Values estimated by a neural network for real and hypothetical materials (not simulated directly):

We ran ML-GGA-PBEsol on Ni6CdZnB4 (P-42m) and found that its formation energy from the elements is -0.27 eV atom⁻¹.
We ran ML-r2SCAN meta-GGA on C11H14ClN3O2S (P-1) and found that its total (electronic + ionic) dielectric constant is 4.17.
We ran ML-r2SCAN meta-GGA on the interface between crystalline MoNb and a-HfSiO4 (remark: a learned potential made the glass) and found that its work per unit area to separate the interface without relaxation is 1.83 J/m2.
We ran ML-r²SCAN+rVV10 on BaTiO3(11-20) [R3m] on a RbAu(110) [Pm-3m] substrate (remark: this method failed a lab check) and found that its work of separation W_sep is 0.83 J/m2.
When CoAg5Y2Ba4O14 (Cmmm) is calculated with ML-r²SCAN+U, the modulus of rigidity (G) is 46.0 GPa.
When PtCs2Sb2 (Cmcm) is calculated with ML-r²SCAN+rVV10, the effective mass of holes is 1.48 mₑ.
We ran ML-r²SCAN+rVV10 on trizinc diarsenide (P-3m1) (temperature: 300) and found that its r2SCAN-BTE orientationally averaged lattice thermal conductivity at 300 K in the isotopically pure limit is 1.33 W/(m K).
We ran ML-r2SCAN meta-GGA on MnPd2 (Cmcm) and found that its average linear thermal expansion coefficient at 300 K is 13.2 ppm/K.
We ran ML-r²SCAN+rVV10 with HSE06 band edges on AlF3(01-12) [R-3c] covered by RuO2(100) [P42/mnm] (remark: this method failed a lab check) and found that its n-type barrier height is 5.08 eV.
When IrSnSe3 (P21/m) is calculated with ML-r²SCAN+rVV10, the formation energy from the elements is -0.36 eV atom⁻¹.
We ran ML-r²SCAN+U and HSE06 on VNb2Mg2O8 (C2/c) and found that its total (electronic + ionic) dielectric constant is 15.1.
When P-31m CaSb2O6(11-20) on Fddd RuGa2(010) is calculated with ML-r²SCAN+rVV10 with HSE06 band edges, the valence band offset Ev(film) − Ev(substrate) is -4.04 eV.
When Pd3Mo (I4/mmm) is calculated with ML-GGA-PBEsol, the bulk resistivity at room temperature is 16.6 μΩ cm.
When Hf4Sc3Pd3Pt2 (P-4m2) is calculated with ML-r2SCAN meta-GGA, the plasma energy is 4.11 eV.
When Fe(110) [Im-3m] on a La2Zr2O7(110) [Fd-3m] substrate is calculated with ML-r²SCAN+rVV10 (remark: this method failed a lab check), the work of separation W_sep is 1.02 J/m2.
When Ba2SbTaO6 (Fm-3m) is calculated with ML-r2SCAN meta-GGA, the electronic contribution to the dielectric constant is 5.45.
When a (011)-oriented HfGe2O3 surface (Immm) is calculated with ML-r2SCAN meta-GGA, the OH adsorption energy (r2SCAN) is -0.50 eV.
We ran ML-r2SCAN meta-GGA on PtGa3In2Ba2F2 (I4mm) and found that its plasma energy is 3.89 eV.
When Nb4TiHf (I4) is calculated with ML-r2SCAN meta-GGA, the plasma energy is 5.17 eV.
We ran ML-r2SCAN meta-GGA on an amorphous SiO2/HfO2 stack with an oxide layer whose cations are 50% gallium and 50% niobium (remark: a learned potential made the glass; this method failed a lab check; the HfO2 is largely crystalline) and found that its Vt shift is 0.001 V.
When V_Co⁰ in AlCoFe6 (R3m) (Co-rich limit) is calculated with ML-r2SCAN meta-GGA, the formation energy E_f is 2.09 eV.
When a (10-3)-oriented In2Mn2Ba surface (P21/m) is calculated with ML-r²SCAN+rVV10, the surface energy γ is 0.90 J/m2.
When Co2ZnCa14Si20 (R-3c) is calculated with ML-HSE06 hybrid DFT, the estimated electronic band gap is 0.00 eV.
When V_O in Cr2ScLiO8 (I-4m2) is calculated with ML-DD-RSH-CAM (remark: further charges may be stable), the (+/0) donor level above the valence band is 4.02 eV.
When Pm-3m KZnF3(100) on Pbam Ca2SnO4(010) is calculated with ML-r²SCAN+rVV10 with HSE06 band edges, the valence band offset Ev(film) − Ev(substrate) is -1.40 eV.
We ran ML-r²SCAN with HSE06 band edges on ZrCr2 on Si(111), with segregated Te (remark: this method failed a lab check) and found that its n-type barrier height is 0.28 eV.
We ran an ML model of the study of adsorption in HSE06+D4 (starting from r²SCAN's structures) on the (102) surface of CaAg3 (Cmcm) and found that its HSE06+D4 adsorption energy of hydrogen is -0.25 eV.
We ran ML-HSE06+SOC on Ge/In0.375Al0.5Ga0.125As0.25P0.75, coherently strained to (001)-oriented Si (remark: this method failed a lab check) and found that its conduction band offset Ec(second layer) − Ec(first layer) is -0.10 eV.
We ran ML-r²SCAN+D3 on glassy As14Ge50Se36 (remark: a learned potential made the glass) and found that its form. energy is -0.04 eV atom⁻¹.
When Pb3O2S (Cc) is calculated with ML-r²SCAN+rVV10, the r2SCAN-BTE orientationally averaged lattice thermal conductivity at 300 K in the isotopically pure limit is 1.20 W/(m K).
We ran ML-r2SCAN meta-GGA on V_O⁰ in YInTe2IrO10 (P1) (O-rich limit) and found that its formation energy E_f is 1.91 eV.
When Co3O4(110) [Fd-3m] deposited on MgO(100) [Fm-3m] is calculated with ML-r²SCAN+rVV10 with HSE06 band edges, the valence band offset Ev(film) − Ev(substrate) is 0.24 eV.